Surrogate-model predictions

formula  method  remark  work of separation [J/m2]
P21/m Ta2Se3(10-1) on Cmcm TiSi2(010)  estimated r2SCAN+rVV10  -  1.44
zirconium nitride (100) (Fm-3m)/lead iodide (0001) (P6$_{3}$mc) [4H polytype] stack  estimated r2SCAN+rVV10  this method failed a lab check: work of separation  0.54
Pm-3n Nb3Au(110) on P63mc CdSe(11-20)  estimated r2SCAN+rVV10  this method failed a lab check: work of separation  2.29
Pnma Cr3C(010) on Pm-3m HoHg(110)  estimated r2SCAN+rVV10  -  3.49
BaMoO$_{3}$(110) (Pm-3m)/tantalum diboride (0001) (P6/mmm) stack  estimated r2SCAN+rVV10  -  2.51
P4/mcc TaTe4(100) on Pm-3m ZrRu(110)  estimated r2SCAN+rVV10  -  1.87
Fd-3m SrPd2(100) on P63/mmc Mg(0001)  estimated r2SCAN+rVV10  -  2.19
Al(001) on S-ended Ti2SC(0001) (211 MAX structure)  estimated r2SCAN+rVV10  this method has passed no lab check, and failed one on pairs that react  1.72
tungsten ditelluride (001) (Pmn2$_{1}$)/IrGe$_{4}$(0001) (P3$_{1}$21) stack  estimated r2SCAN+rVV10  -  0.81
platinum(100) (Fm-3m)/potassium peroxide (110) (Cmce) stack  estimated r2SCAN+rVV10  this method failed a lab check: work of separation  1.16
ThRh$_{3}$(110) (Pm-3m)/gallium arsenide (110) (F-43m) stack  estimated r2SCAN+rVV10  this method failed a lab check: work of separation  3.35
ScNiSb(100) (F-43m)/barium stannate (110) (Pm-3m) stack  estimated r2SCAN+rVV10  -  2.36